## Ti7B2P2Ru7 (P312)
ML-r²SCAN results
estimated band gap: 0.00 eV

## CuAgAuGa (F-43m, No. 216)
ML-r²SCAN results
estimated band gap: 0.00 eV

## Zn6InFe2 (P4mm, No. 99)
ML-r²SCAN results
estimated band gap: 0.00 eV

## YDy2O4 (Cmcm, No. 63)
ML-r²SCAN results
remark: 4f levels left out
estimated band gap: 0.00 eV

## Na3Nb3Hg6S12O29 (Cmc2_1, No. 36)
ML-r2SCAN+rVV10 results
estimated band gap: 1.75 eV

## Rh3Al7 (Im-3m)
ML-r²SCAN results
estimated band gap: 0.00 eV

## Lu2Bi12ScIrO24 (R-3)
ML-r²SCAN results
estimated band gap: 1.70 eV

## Al4Ga14Cu9Ag3 (P4/nmm, No. 129)
ML-r²SCAN results
estimated band gap: 0.00 eV